Properties predicted by machine learning for materials that may not exist (not simulated directly).

ML-DFT-r2SCAN run on FeRuPd2 in P31m finished: incompressibility K = 203 GPa
ML-r2SCAN+rVV10 run on trigonal Cr₂CuB₂ (chromium copper boride) in P3m1 finished: electronic density of states at the Fermi level N(E_F) = 0.43 per eV per atom